Calculated results with some random noise added

approximate HSE06 predicts that a defect pair of Ca at the Al position and Hf at the Al position in alpha-Al₂O₃ (R3̄c, rhombohedral) has a (2−/−) level's depth below the conduction band minimum of 0.41 eV. approximate r²SCAN predicts that Ru hopping between interstitial positions in hexagonal La₂O₃ (P3̄m1, trigonal) (doubly positive) (remark: If the spin changes on the way, to 2 unpaired electrons, the barrier in r2SCAN could be as low as 2.71 eV; If the spin changes on the way, to 2 unpaired electrons, the barrier in HSE06 could be as low as 2.69 eV) has a migration energy in the (0 0 1) plane of 3.28 eV. approximate HSE06 gives a defect pair of Mg at the Si position and a Si-on-C antisite in 4H-SiC an E_bind (energy cost of separating the pair) for Mg(Si)²⁻ + Si(C)⁰ → (Mg(Si)-Si(C))²⁻ of -0.42 eV. approximate HSE06 gives a defect pair of C at the Si position and C at the Si position in beta-Si₃N₄ a (0/+) level relative to the valence band maximum of 1.29 eV.